# Values estimated by a neural network for known or invented materials

[ML-G0W0 with spin-orbit coupling] LuAl3As4O16 (space group Cmmm): predicted band gap = 5.1 eV
[ML-DFT (r2SCAN)] SrIn2Au2Sn2 (space group R-3m): shear modulus = 18 GPa
[ML-DFT (r2SCAN)] Ti6Ge7In16 (space group Fm-3m), neutral Ti vacancy, titanium-rich environment: defect formation energy = 0.8 eV
[ML-r2SCAN+rVV10] monolayer α-In2Se3 (octahedral In down) on Sb(0001): unrelaxed work of separation = 0.3 J/m²
[ML-DFT (r2SCAN)] AuVO3(001) slab (space group Fmmm): ionization energy = 6.0 eV
[ML-DFT (r2SCAN)] Mg3SnO5 (space group Cmcm), (010) surface, from the bulk band edges: ionization energy = 6.9 eV
[ML-RPBE] W4Zn3(10-10) slab (space group P321): adsorption energy of OH by RPBE = -1.1 eV
[ML-DFT (r2SCAN)] RbYIr4Si4(001) slab (space group P4/mmm): work function = 1.4 eV
[ML-r2SCAN+rVV10 with HSE06 band edges] MoSi2 (110)/1L-SnS2 contact (remark: this method failed a lab check): electron barrier = 0.3 eV
[ML-r2SCAN+rVV10 with HSE06 band edges] monolayer SnS2 on HfSiS (remark: this method failed a lab check): electron barrier = 0.2 eV
[ML-DFT (r2SCAN)] Tb2CoGe2 (space group C2/m): energy of formation = -0.8 eV/atom
[ML-DFT (r2SCAN)] amorphous 63.9Ta2O5-14.8HfO2-11.5ZnO-9.8BaO (mol%) (remark: a learned potential made the glass): static dielectric constant = 19